crystal	symmetry	theory	r2SCAN gap without the coupling [eV]
trifluoroarsine	R3̄	ML-DFT-r2SCAN	5.75
IrAsTe	Pbca	ML-DFT-r2SCAN	0.90